Rough figures, taken from calculations and perturbed at random.

Checked the approximate HSE06 complex binding energy (isolated defects minus complex) for neutral defects for the hydrogen–tin complex (H(i)–Sn(Ge)) in zinc-blende Si0.5Ge0.5 (an ordered alloy) (remark: Sn_Ge(0) can rearrange into a lower defect) and got about 0.54 eV.
Method: approximate HSE06; property: complex binding energy (isolated defects minus complex) for neutral defects; structure: O on C's site next to P on C's site in C (Fd-3m); value: about 3.85 eV.
Here the complex binding energy (isolated defects minus complex) for neutral defects for the magnesium–hafnium complex (Mg(Ga)–Hf(Ga)) in β-Ga2O3 is given by approximate HSE06 as about 3.66 eV.
Here the complex binding energy (isolated defects minus complex) for neutral defects for C on O's site next to Si on Ga's site in β-Ga2O3 (C2/m) is given by approximate HSE06 as about 1.3 eV.
We consider Nb on Ti's site next to a vacancy of Ti in tetragonal SrTiO3 (I4/mcm) (remark: sensitive to the host's soft mode; the perfect host can distort, which the reference lacks; the host may rearrange around Nb_Ti–v_Ti(0); Nb_Ti–v_Ti can rearrange into a lower defect; the host may rearrange around v_Ti(0); v_Ti can rearrange into a lower defect), for which the approximate HSE06 complex binding energy (isolated defects minus complex) for neutral defects is 2.2 eV.
The value we adopt for the approximate HSE06 complex binding energy (isolated defects minus complex) for neutral defects of the hydrogen–carbon complex (H(i)–C(As)) in cubic BAs is 2.52 eV.
System: S on O's site next to interstitial Ga in β-Ga2O3 (C2/m); functional: approximate HSE06; complex binding energy (isolated defects minus complex) for neutral defects: 0.4 eV.
[approximate HSE06] The complex binding energy (isolated defects minus complex) for neutral defects for the vacancy–silicon complex (V(Ge)–Si(Ge)) in α-quartz GeO2 (remark: Si_Ge–v_Ge(0) has rearranged away from the named sites; the host may rearrange around Si_Ge–v_Ge(0); Si_Ge–v_Ge can rearrange into a lower defect; v_Ge can rearrange into a lower defect) is 0.34 eV.
Applied to the fluorine–beryllium complex (F(C)–Be(Si)) in 4H-SiC, approximate HSE06 gives the complex binding energy (isolated defects minus complex) for neutral defects as 6.25 eV.
In the case of the lithium–gallium complex (Li(i)–Ga(Si)) in Si, the complex binding energy (isolated defects minus complex) for neutral defects from approximate HSE06 is 2.11 eV.
Evaluating the complex binding energy (isolated defects minus complex) for neutral defects for the vacancy–lanthanum complex (V(O)–La(Zr)) in monoclinic ZrO2 with approximate HSE06 gives 4.0 eV.
According to approximate HSE06, the complex binding energy (isolated defects minus complex) for neutral defects for the sulfur–sulfur complex (S(O)–S(O)) in m-HfO2 (remark: a level of S_O–S_O may be missing) equals about 0.3 eV.
The complex binding energy (isolated defects minus complex) for neutral defects obtained with approximate HSE06 for the oxygen–sulfur complex (O(i)–S(Si)) in Si is about 0.9 eV.
Turning to the vacancy–sodium complex (V(O)–Na(Zn)) in zinc oxide (ZnO) (remark: a level of Na_Zn may be missing), the approximate HSE06 complex binding energy (isolated defects minus complex) for neutral defects amounts to 2.71 eV.
The complex binding energy (isolated defects minus complex) for neutral defects obtained with approximate HSE06 for the hydrogen–selenium complex (H(i)–Se(Si)) in Si is 1.8 eV.
The approximate HSE06 data give the complex binding energy (isolated defects minus complex) for neutral defects for the vacancy–nitrogen complex (V(O)–N(O)) in rhombohedral LaAlO3 (#167) as about 2.83 eV.
Using approximate HSE06, we find that the complex binding energy (isolated defects minus complex) for neutral defects for the fluorine–antimony complex (F(i)–Sb(Si)) in Si is 1.05 eV.
For the complex binding energy (isolated defects minus complex) for neutral defects for Sn on Ga's site next to a vacancy of In in InGaZnO4 (P2/m, an ordered alloy) (remark: Sn_Ga–v_In(0) can rearrange into a lower defect; Sn_Ga–v_In can rearrange into a lower defect; the host may rearrange around v_In(0)), the approximate HSE06 value is 2.10 eV.
